Values estimated by a neural network (not simulated directly):

Q: What does ML-r2SCAN give for hexagonal LaGaGe [P6_3/mmc, hexagonal]?
A: The magnetic moment per atom is 0.000 μB per atom.

Task: estimate the ML-r2SCAN+U result for K2ScTcSi2O9 [P21/m].
Answer: magnetic moment per atom 0.000 μB per atom

Q: What does ML-r2SCAN+U give for Li3MgSn2P3O12 [P3m1]?
A: The magnetic moment per atom is 0.000 μB per atom.

Q: What does ML-r2SCAN give for orthorhombic Ba2LaGa4Mo3N11 [C222_1, orthorhombic]?
A: The magnetic moment per atom is 0.001 μB per atom.